# Properties predicted by machine learning for real and hypothetical materials (not first-principles results)

With an ML model of a learned potential, we obtain for a-SiO$_{2}$-Al$_{2}$O$_{3}$-Sc$_{2}$O$_{3}$ (molar ratio 86.4:7.4:6.2) a density of 2.35 g/cm³.

With ML-r2SCAN+rVV10, we obtain for CuBeGaSe3 [Cm] a mean electron mass of 0.196 electron masses.

With ML-r²SCAN, we obtain for Y$_{3}$Ga$_{21}$Si$_{8}$N$_{8}$ [No. 140] a plasma frequency of 2.36 eV.

Calculations on Ba2Sn3Pd3O8 [P31m] with ML-r²SCAN yield a plasma frequency of 1.89 eV.

With ML-r2SCAN+rVV10, we obtain for a pair of S_Se and Se_S antisite defects in Cs$_{3}$Y$_{2}$ScSe$_{3}$S$_{3}$ [No. 102] (charge: 0) an energy to exchange two nearby atoms of -0.09 eV.

With ML-r2SCAN and HSE06, we obtain for SrYbF5 [C2/c] an electronic permittivity of 2.17.

With ML-r2SCAN+rVV10, we obtain for the rhodium(001)/Si-ended lanthanum oxyorthosilicate (010) interface (remark: this method failed a lab check) a work of separation of 1.22 J/m².

With ML-r2SCAN+rVV10 with HSE06 band edges, we obtain for a Tl$_{\mathrm{Te}}$ center in TlBiTeSe [No. 160] (optimal growth conditions for forming the defect) (remark: further charges may be stable) a formation energy with Fermi level in mid gap of 0.81 eV.

Calculations on the diyttrium carbide/aluminum phosphide (001) contact with ML-r2SCAN with HSE06 band edges (remark: this method failed a lab check) yield an electron barrier of 0.23 eV.

With ML-r2SCAN+U, we obtain for the (010) face of Ba$_{2}$WO$_{5}$ [No. 29] (from the bulk band edges) an ionization potential of 4.72 eV.

Calculations on the interface of K$_{0.5}$Ag$_{0.5}$Nb$_{0.5}$Sb$_{0.5}$O$_{3}$ with SrZr$_{x}$Sn$_{1-x}$O$_{3}$ (x = 0.75), (001) orientation, at the in-plane lattice constant of PbZrO$_{3}$ with an ML model of a dielectric-dependent hybrid + spin-orbit coupling (remark: this method failed a lab check) yield an electron barrier from the first layer into the second of 2.01 eV.

With ML-r2SCAN+rVV10, we obtain for amorphous Zr51La25Al24 oxynitride with 35% N (remark: a learned potential made the glass) a formation energy of -2.84 eV/atom.